formula; space group; functional; electronic permittivity
MoTaFeO₆; P4₂nm, No. 102; ML-hybrid DFT (HSE06); 5.99